formula  symmetry  theory  ZPE [meV atom⁻¹]
Zn2Si2Bi4B6O21  Pba2  ML-r2SCAN  95
SrNbF7  P21/m  ML-r2SCAN  53.7
Zn2CaSe3  Cc  ML-r2SCAN  27.0
SnPSe4  P-1  ML-r²SCAN+rVV10  30.7
BaSr3V2O8(OH)2  R-3m  ML-r²SCAN+U  89
KCu2S3  Cmcm  ML-r²SCAN+rVV10  34.6
KAgTiSeO2  P21/m  ML-r2SCAN  44.7
BaCuSe2O7  Ama2  ML-r2SCAN  66.4
CaZn2O3  Immm  ML-r2SCAN  52.0
PdAl2Se4  I-42m  ML-r²SCAN+rVV10  35.8
CaLa2PtO6  P21/c  ML-r2SCAN  57.6
strontium gallate  Fd-3m  ML-r2SCAN  61.8
Sr3SbN  Pm-3m  ML-r²SCAN+rVV10  27.9
Y3MgC  Pm-3m  ML-r2SCAN  35.4
vanadium monotelluride  P4/nmm  ML-r²SCAN+rVV10  30.7
BaAgAs  P63/mmc  ML-r2SCAN  18.9
BaCa3La8O16  Pbcn  ML-r2SCAN  46.2
Cs4K2VAg3Ge2S12  C2/m  ML-r²SCAN+rVV10  31.3
CaSc4Se5  C2/m  ML-r²SCAN+rVV10  30.1
RbInCa2F8  R3m  ML-r2SCAN  44.4
In2Co4O9  P-4m2  ML-r²SCAN+U  75
CeSbTe3  P21/m  ML-r²SCAN+rVV10  17.1
NaErP2S6  P-1  ML-r2SCAN  46.7
Mg3In2Ga4Te2Se10  P1  ML-r²SCAN+rVV10  29.2
triple perovskite barium nickel niobate  -  ML-r²SCAN+U  56.7
KBaC5O9  P21/c  ML-r2SCAN  111
RbAlH4  Pnma  ML-r2SCAN  129
VZn  Pmma  ML-r2SCAN  35.2
K3Na3Ga2Te3S3  P1  ML-r2SCAN  26.6
AgSr2GaS4  I-42m  ML-r2SCAN  31.3
AsTe6I3  R-3c  ML-r²SCAN+rVV10  16.8
Tl2SrNi(NO2)6  Fm-3  ML-r²SCAN+U  86